Learned estimates of DFT results for known or invented materials (not first-principles results).

We ran ML-HSE on the (100) surface plane of Al$_{2}$O$_{7}$Si$_{2}$ in Fm$\bar{3}$ (from the bulk band edges) and found that its VBM depth below vacuum is 9.64 eV. We ran ML-HSE on the (100) surface plane of HgKLiS$_{2}$ in I$\bar{4}$m2 (from the bulk band edges) and found that its VBM depth below vacuum is 5.65 eV. We ran ML-HSE on the (102) surface plane of Co$_{3}$FO$_{8}$ in P$\bar{1}$ (from the bulk band edges) and found that its VBM depth below vacuum is 8.12 eV. When the (110) surface plane of kesterite BeCu$_{2}$S$_{4}$Sn (from the bulk band edges) is calculated with ML-HSE, the VBM depth below vacuum is 6.14 eV. We ran ML-HSE on the (10$\bar{2}$) surface plane of As$_{2}$O$_{8}$Sn$_{3}$ in P2$_{1}$/c (from the bulk band edges) and found that its VBM depth below vacuum is 6.28 eV. When the (01$\bar{1}$2) surface plane of BaNa$_{2}$O$_{7}$Sb$_{2}$ in R32 (from the bulk band edges) is calculated with ML-r²SCAN, the VBM depth below vacuum is 5.95 eV. We ran ML-r2SCAN+U on the (210) surface plane of MnSb$_{2}$Se$_{4}$ in P4$_{2}$/mbc (from the bulk band edges) and found that its VBM depth below vacuum is 5.13 eV. When the (110) surface plane of Fr$_{2}$H$_{3}$Li in Cmcm (from the bulk band edges) is calculated with ML-r2SCAN+rVV10, the VBM depth below vacuum is 3.36 eV. When the (100) surface plane of BCaLiS$_{3}$ in Pnma (from the bulk band edges) is calculated with ML-HSE, the VBM depth below vacuum is 6.13 eV. We ran ML-r²SCAN on the (001) surface of TiO2 in P42/nmc (from the bulk band edges) and found that its VBM depth below vacuum is 8.32 eV. We ran ML-r²SCAN on the (11$\bar{2}$3) surface plane of B$_{6}$MgO$_{12}$Sr$_{2}$ in R$\bar{3}$ (from the bulk band edges) and found that its VBM depth below vacuum is 7.07 eV. We ran ML-r²SCAN on the (100) surface plane of Ca$_{4}$O$_{9}$V$_{2}$ in P2$_{1}$/c (from the bulk band edges) and found that its VBM depth below vacuum is 6.22 eV. We ran ML-HSE on the (010) surface of Ti4V2O13 in C2/c (from the bulk band edges) and found that its VBM depth below vacuum is 8.48 eV. We ran ML-r²SCAN on the (100) surface plane of BaGeO$_{8}$V$_{2}$ in C2/m (from the bulk band edges) and found that its VBM depth below vacuum is 9.15 eV. When the (100) surface plane of HPRbS$_{3}$ in C2/m (from the bulk band edges) is calculated with ML-r²SCAN, the VBM depth below vacuum is 5.30 eV. We ran ML-r²SCAN on the (001) surface plane of C$_{2}$N$_{2}$S$_{2}$Sr in C2/c (from the bulk band edges) and found that its VBM depth below vacuum is 7.00 eV. When the (101) surface plane of In$_{2}$O$_{6}$Os in P4$_{2}$/mnm (from the bulk band edges) is calculated with ML-r²SCAN, the VBM depth below vacuum is 5.62 eV. When the (001) surface plane of BiHoIn$_{2}$O$_{6}$ in Pmc2$_{1}$ (from the bulk band edges) is calculated with ML-r²SCAN (remark: 4f levels left out), the VBM depth below vacuum is 5.49 eV. We ran ML-HSE on the (40-41) surface of Ge3WN6 in P-6m2 (from the bulk band edges) and found that its VBM depth below vacuum is 6.32 eV. We ran ML-r²SCAN on the (110) surface of PtSn2O6 in P42/mnm (from the bulk band edges) and found that its VBM depth below vacuum is 7.68 eV. When the (102) surface plane of AlInP$_{4}$Tl$_{2}$ in I$\bar{4}$ (from the bulk band edges) is calculated with ML-HSE, the VBM depth below vacuum is 5.46 eV. When the (110) surface plane of Al$_{3}$As$_{32}$Ca$_{2}$Ga$_{25}$Sn$_{2}$ in F$\bar{4}$3m (from the bulk band edges) is calculated with ML-r2SCAN+rVV10, the VBM depth below vacuum is 4.93 eV. When the (111) surface plane of O$_{6}$Sc$_{3}$Ta in Ia$\bar{3}$ (from the bulk band edges) is calculated with ML-r²SCAN, the VBM depth below vacuum is 3.44 eV. We ran ML-HSE on the (001) surface plane of As$_{2}$O$_{7}$Ti in P4/n (from the bulk band edges) and found that its VBM depth below vacuum is 10.40 eV. We ran ML-HSE on the (101) surface of KZn4(BO3)3 in P2/c (from the bulk band edges) and found that its VBM depth below vacuum is 7.34 eV. We ran ML-HSE on the (010) surface plane of Al$_{2}$Ga$_{3}$In$_{5}$P$_{10}$S$_{40}$ in P$\bar{1}$ (from the bulk band edges) and found that its VBM depth below vacuum is 6.93 eV. When the (100) surface plane of Cl$_{2}$HgO$_{2}$Pb$_{2}$ in C2/m (from the bulk band edges) is calculated with ML-r2SCAN+rVV10, the VBM depth below vacuum is 6.33 eV. We ran ML-r²SCAN on the (10$\bar{1}$0) surface plane of FeLa$_{3}$S$_{7}$Sc in P6$_{3}$ (from the bulk band edges) and found that its VBM depth below vacuum is 4.65 eV. When the (001) surface plane of O$_{6}$P$_{2}$Ra in P2$_{1}$2$_{1}$2$_{1}$ (from the bulk band edges) is calculated with ML-HSE, the VBM depth below vacuum is 8.28 eV. When the (100) surface plane of MnNaO$_{4}$Rb$_{2}$ in P2$_{1}$/m (from the bulk band edges) is calculated with ML-r2SCAN+U, the VBM depth below vacuum is 3.60 eV. When the (10$\bar{1}$1) surface plane of GeMgO$_{3}$ in R$\bar{3}$ (from the bulk band edges) is calculated with ML-r²SCAN, the VBM depth below vacuum is 8.69 eV. We ran ML-HSE on the (001) surface of BaSrCu2Pd2O8 in P-1 (from the bulk band edges) and found that its VBM depth below vacuum is 4.45 eV.